Properties predicted by machine learning for real and hypothetical materials (not first-principles results).

[ML-r2SCAN meta-GGA] calcium lanthanum boride CaLa₄B₄ (space group P4₂/n): lowest free-carrier plasma energy = 1.84 eV
[ML-r2SCAN meta-GGA] intermetallic OsIrCuMg (space group Pmmm): lowest free-carrier plasma energy = 4.17 eV
[ML-r2SCAN+U] bismuth cobalt manganese oxide BiCoMn₂O₆ (space group P-3m1): lowest free-carrier plasma energy = 1.46 eV
[ML-r2SCAN meta-GGA] FeCuGa2 (space group P4/mmm): lowest free-carrier plasma energy = 3.42 eV
[ML-r2SCAN meta-GGA] intermetallic Mn₅Al (space group C2/m): lowest free-carrier plasma energy = 2.41 eV
[ML-r2SCAN meta-GGA] intermetallic BaHfAg₄ (space group P6/mmm): lowest free-carrier plasma energy = 2.04 eV
[ML-r2SCAN meta-GGA] intermetallic Hf₃IrPd₂Ga₃ (space group P-62m): lowest free-carrier plasma energy = 1.33 eV
[ML-r2SCAN meta-GGA] intermetallic LaNiAl₃ (space group I4mm): lowest free-carrier plasma energy = 4.03 eV
[ML-r2SCAN meta-GGA] intermetallic Pt₃Ag₅Ga (space group P-3m1): lowest free-carrier plasma energy = 5.10 eV
[ML-r2SCAN meta-GGA] MgGe4Pd3Rh3 (space group P21): lowest free-carrier plasma energy = 2.50 eV
[ML-r2SCAN meta-GGA] nickel copper silicide Ni₄Cu₂Si₇ (space group C2/m): lowest free-carrier plasma energy = 2.48 eV
[ML-r2SCAN meta-GGA] rhodium tantalum ruthenium selenide RhTaRuSe₄ (space group Cm): lowest free-carrier plasma energy = 0.99 eV
[ML-r2SCAN meta-GGA] intermetallic YPd₃In₂ (space group P-3m1): lowest free-carrier plasma energy = 4.47 eV
[ML-r2SCAN meta-GGA] ScZrRu2Ge2C (space group Cm): lowest free-carrier plasma energy = 2.36 eV
[ML-r2SCAN meta-GGA] intermetallic Ca₂RhCu (space group P4/mmm): lowest free-carrier plasma energy = 3.79 eV
[ML-r2SCAN meta-GGA] molybdenum cobalt nickel boride MoCoNiB₂ (space group I-4m2): lowest free-carrier plasma energy = 3.82 eV
[ML-r2SCAN meta-GGA] molybdenum copper silicide Mo₁₂CuSi₃ (space group Pmmm): lowest free-carrier plasma energy = 3.55 eV
[ML-r2SCAN meta-GGA] ZrTi2Ru (space group Immm): lowest free-carrier plasma energy = 3.48 eV
[ML-r2SCAN meta-GGA] SrY6VCuTe8S (space group P21/m): lowest free-carrier plasma energy = 0.67 eV
[ML-r2SCAN+rVV10] intermetallic Sr₂Cu (space group C2/m): lowest free-carrier plasma energy = 2.48 eV
[ML-r2SCAN meta-GGA] intermetallic Ca₂HfPt₄Ga₃ (space group P-4m2): lowest free-carrier plasma energy = 1.90 eV
[ML-r2SCAN meta-GGA] TaRuB (space group P-62m): lowest free-carrier plasma energy = 2.11 eV
[ML-r2SCAN meta-GGA] La2NiPt2 (space group P4/mbm): lowest free-carrier plasma energy = 3.23 eV
[ML-r2SCAN meta-GGA] intermetallic ScPtCu₂ (space group Pmmn): lowest free-carrier plasma energy = 3.97 eV